{"formula": "HgIn2Te4", "sg": "I-4", "xc": "ML-r²SCAN+rVV10", "mean sound speed [km/s]": 1.7}